In6CdCl8 [R-3] was studied in ML-r²SCAN+rVV10, where its vibrational free energy (200 K) equals -26.1 meV/atom.